Surrogate-model predictions

[ML-HSE06] HfZrO4 [Pc], one Mg atom in place of a host Hf atom paired with one In atom in place of a host Hf atom at nearest-neighbour distance, an ordered alloy (remark: shallow levels aren't counted): CBM-referenced depth of ε(+1/0) = 4.9 eV
[ML-predicted r2SCAN] Ge, vacancy-assisted Mo on Ge sites (with V_Ge) [-1], diamond-cubic: kinetic barrier to long-range diffusion = 1.45 eV
[surrogate HSE06] rutile SnO2, first-neighbour pair formed by one Na atom in place of a host Sn atom and F substituting for O (remark: shallow levels aren't counted): energy of the 0/-1 transition above the valence band top = 0.93 eV
[estimated HSE06] monoclinic HfO2, substitutional Cd on the Hf site immediately neighbouring a single Zr atom replacing Hf (remark: shallow levels aren't counted): 0/-1 thermodynamic level (from VBM) = 1.1 eV
[ML-estimated HSE06] YF3 [Pnma], interstitial iodine diffusion, orthorhombic, charge +3: activation energy for migration = 1.62 eV
[surrogate HSE06] rutile TiO2 [P42/mnm], interstitial hydrogen paired with an extra, interstitial nickel atom (remark: shallow levels aren't counted): transition level above valence band (+2/+1) = 2.65 eV
[ML-HSE06] 2H-MoS2 [P63/mmc], interstitial Li and substitutional F on the S site on neighbouring sites (remark: shallow levels aren't counted): transition level above valence band (+1/0) = 0.71 eV
[ML-estimated r2SCAN] tetragonal ZrO2, Ru interstitial in the 0 charge state: kinetic barrier to long-range diffusion = 1.85 eV